## Eu2ZnGa in P21/m
ML-r2SCAN results
modulus of elasticity in shear: 18 GPa